Within ML-r2SCAN, beryllium indium niobium nitride (Be2InNbN4) (space group Pmn2_1) is found to have a hole mass of 1.24 m_e.

rubidium bisulfate (space group P-1) was studied in ML-r2SCAN, where its hole mass equals 18.5 m_e.

NaZnCl3 (space group P-1) was studied in ML-r2SCAN+U+rVV10, where its hole mass equals 3.8 m_e.

Within ML-r2SCAN+U, Mg2HfV2O6 (space group Pnma) is found to have a hole mass of 11.8 m_e.

C3H4CsN3O4 (space group C2/m) was studied in ML-r2SCAN+rVV10, where its hole mass equals 11.8 m_e.

neptunium magnesium chromium oxide (Np2MgCrO6) (space group P-1) was studied in ML-r2SCAN+U, where its hole mass equals 14.3 m_e.

TaO(PO4) (space group P212121) was studied in ML-r2SCAN, where its hole mass equals 3.9 m_e.

Within ML-r2SCAN+rVV10, PuH2I6 (space group P6_3/m) is found to have a hole mass of 2.02 m_e.

Within ML-r2SCAN, Ca3LaAl3B2O12 (space group P1) is found to have a hole mass of 5.2 m_e.

KMnHZrP2O9 (space group P-1) was studied in ML-r2SCAN+U, where its hole mass equals 23.4 m_e.

Within ML-r2SCAN+rVV10, Pb2ScI5 (space group I4/mcm) is found to have a hole mass of 1.27 m_e.

LaSeI (space group R-3m) was studied in ML-r2SCAN+rVV10, where its hole mass equals 1.34 m_e.